Machine-learning estimates, not calculations

Compound; Symmetry; System; Method; Remark; Result
TiN; Fm-3m; Pd on the N site paired with a N vacancy, rock-salt; estimated r2SCAN; -; migration barrier 3.24 eV
HfO2; Pca21; migration of interstitial N, polar orthorhombic, charge -3; ML-HSE06; -; activation energy for migration 1.3 eV
4H-SiC; -; Ag on Si's site next to interstitial C; estimated HSE06; shallow levels aren't counted; thermodynamic -2/-3 level above the valence band 3.1 eV
HfZrO4; Pc; nearest-neighbour configuration of Ca at a site normally held by Hf and substitutional Sr on the Hf site, an ordered alloy; ML-predicted HSE06; -; complex binding energy with E_F at the host's own trapped hole's level 0.57 eV